# Estimates from a network trained on simulations for known or invented materials

Ca2RhPt2 (Immm) by ML-r2SCAN meta-GGA → E_form -0.8 eV per atom
AlSb/In0.4375Ga0.5625Sb heterojunction, strained to AlAs (001) by ML-HSE06 with spin–orbit coupling (remark: this method failed a lab check) → hole barrier from the first layer into the second layer -0.6 eV
iron-cobalt-boron-phosphorus metallic glass (54 at.% Fe, 15 at.% Co, 23 at.% B and 8 at.% P) by ML-r2SCAN meta-GGA (remark: a learned potential made the glass) → density ρ 7.2 g/cm³
CsCu2Cl3 (Cmcm), (010) surface by ML-r2SCAN+rVV10 → ionization potential (IP) 4.2 eV
tungsten-nickel-phosphorus metallic glass (56 at.% W, 20 at.% Ni and 24 at.% P) by ML-r2SCAN meta-GGA (remark: a learned potential made the glass) → density ρ 14.4 g/cm³
In0.625Al0.375Sb/In0.375Al0.625Sb heterojunction, strained to InAs (110) by ML-HSE06 with spin–orbit coupling (remark: this method failed a lab check) → electron barrier from the first layer into the second layer 0.2 eV
MnRhPt3 (Cmcm), (130) surface by an ML model of the study of adsorption in HSE06+D4 (starting from r2SCAN+rVV10's structures) → E_ads(O) from HSE06+D4 0.4 eV
amorphous indium-germanium-arsenic-tellurium (25 at.% In, 7 at.% Ge, 21 at.% As and 47 at.% Te) by ML-r2SCAN+rVV10 (remark: a learned potential made the glass) → E-modulus 27 GPa